# A fitted model's guesses for possibly hypothetical materials

Formula & Symmetry & System & Method & Result \\
\hline
MgMnSe2 & P-4m2 & - & ML-r2SCAN+rVV10 and PBEsol+U & static dielectric constant 7.6 \\
TaWGe & Cmcm & (130) surface & ML-r2SCAN & surface energy γ 1.95 J/m^2 \\